| Compound | Space group | Theory | Static index of refraction (electronic only) |
|---|---|---|---|
| C<sub>15</sub>H<sub>16</sub>BrSO<sub>4</sub> | P2<sub>1</sub>, No. 4 | ML-r2SCAN+rVV10 shifted to the HSE06 gap | 1.8 |
| Cl9 Cs3 Mo2 | P6<sub>3</sub>/mmc, No. 194 | ML-r2SCAN+U+rVV10 shifted to the HSE06 gap | 1.9 |
| Ba3 F9 Sc1 | Pnma, No. 62 | ML-r2SCAN+U shifted to the HSE06 gap | 1.52 |
| Nb4 O14 Sn1 V2 | P1, No. 1 | ML-r2SCAN+U shifted to the HSE06 gap | 2.5 |
| Rb7TaAs4 | Pmn21 | ML-r2SCAN+rVV10 shifted to the HSE06 gap | 2.5 |
| ZnHf2O5 | Cc | ML-r2SCAN shifted to the HSE06 gap | 2.0 |
| LiCSO<sub>3</sub>F<sub>3</sub> (lithium triflate) | P2<sub>1</sub>/c, No. 14 | ML-r2SCAN+rVV10 shifted to the HSE06 gap | 1.47 |
| Ra3 Se4 Sr1 | Cmmm, No. 65 | ML-r2SCAN+rVV10 shifted to the HSE06 gap | 2.2 |